Estimates, from a fitted model

# ML-estimated bandgap [eV]; ML-estimated room-temperature thermal conductivity [W/m·K]; ML-estimated relative permittivity; ML-estimated atomic volume Ω [Å³]; ML-estimated Debye temperature θ_D [K]
Sr2CoSeO6: 3.03 2.33 13 12.2 401
I-42d NaGa0.4Al0.6Se2: 3.20 1.25 10 25 198
K2BaMg(AsO4)2 (No. 147): 5.52 2.22 10 14.7 384
AgH2C2S2N0.4P1.6Cl (No. 19): 3.09 1.09 6.5 17.3 194
SrNd2O4: 4.87 1.92 22 15.9 380
K10Zn4Re4S17: 1.71 1.32 8 25 203
DyClTe: 1.96 1.67 12 31 187
Sr6Nd3Te3PO10: 2.52 1.38 15 20 287
PbFe2O4: 2.11 3.53 22 14.2 303
Li3BiS4: 1.84 2.19 12 21 245
Zn0.9Ni0.1O: 3.28 12.0 9 11.7 424
Tb0.04Gd0.96In3S6: 1.13 1.04 22 22 266
Rb0.99Cs0.01Br: 7.07 2.51 4.7 41 135
CeGdS3: 1.31 1.23 21 23 282
CeNI: 2.31 3.74 15 25 205
NaCdSiO3F: 5.14 2.12 9 12.9 399
Sb2Se1.51S1.49: 1.37 1.00 80 26 190
Mg0.18Zn0.82O: 3.64 15.7 7.7 12.0 446
Mn2.71Al0.1Fe0.03O4: 1.87 3.81 15 10.5 500
W0.92Mo0.08Se2 (No. 194): 1.58 26.4 13 20 236
K0.25Rb0.75F: 10.01 1.57 6.3 22 245
K0.9Cs0.1Cl: 8.25 3.12 4.9 32 213
Zr0.05Ta1.95PdS5: 0.59 4.20 24 19.3 209
CsSnCl2.6Br0.4 (No. 221): 2.58 0.75 29 35 163
Cu2CdGeS1.32Se2.68 (No. 31): 1.56 1.50 11 22 247
CuEuGeS4: 1.76 1.53 12 21 256
Li2MnSn3Se8: 1.14 0.89 15 25 200
As3CrO12SrTi: 2.21 2.17 11 13.3 429
Cd8Te2PtSe4O4: 1.08 1.06 15 22 185
Ge0.2Sn0.8O2: 3.82 31.6 13 11.3 564
Cr(NMgO)2: 2.32 7.1 9 11.5 611
Na2Ga2GeS5.95O0.05: 3.30 1.42 8 23 252